At the ML-r²SCAN with HSE06 band edges level, Mo5Si3 on SiGe(001) (remark: this method failed a lab check) shows an electron Schottky barrier of 0.72 eV.
According to ML-r²SCAN+rVV10, a (01$\bar{1}$11) slab of NbSe$_{2}$ [R$\bar{3}$m, rhombohedral] has a surface energy γ of 0.34 J m-2.
According to ML-r2SCAN meta-GGA, glassy Ni$_{43}$Co$_{39}$Mg$_{18}$ (at.%) (remark: a learned potential made the glass; the modulus is about 15% above a fully relaxed glass's) has a tensile modulus of 115 GPa.
According to ML-r2SCAN meta-GGA, a dilute Cu solute in Ti [Pm-3n] has a heat of solution ΔH$_{sol}$ from the pure element of 0.10 eV.
According to ML-r²SCAN+rVV10, P63/mmc Ti2AlC(0001) on C2/m Sc2Si2O7(110) (remark: this method failed a lab check) has a work of separation per unit area of 2.14 J m-2.
According to ML-HSE06 with spin–orbit coupling, the junction between Hg$_{0.25}$Zn$_{0.625}$Cd$_{0.125}$S and AlGaP (93.75% Al) on In$_{0.1875}$Ga$_{0.8125}$P(001) (remark: this method failed a lab check) has an E$_{c}$(Al$_{0.9375}$Ga$_{0.0625}$P) - E$_{c}$(Hg$_{0.25}$Zn$_{0.625}$Cd$_{0.125}$S) of 0.30 eV.
According to ML-r2SCAN meta-GGA, In$_{7}$HfSe$_{12}$ [R$\bar{3}$, rhombohedral] has a bulk resistivity at room temperature of 97 μΩ cm.
At the ML-r²SCAN+rVV10 level, orthorhombic RaY₂Se₄ [Pnma] (at 300 kelvin) shows an isotope-pure lattice thermal conductivity (LTC) of 2.44 W/(m·K).